A fitted model's guesses for real and hypothetical materials (not first-principles results).

Within ML-r2SCAN, Hf3Ag (space group Pm-3n) is found to have a reflectivity at 633 nm of 69 %.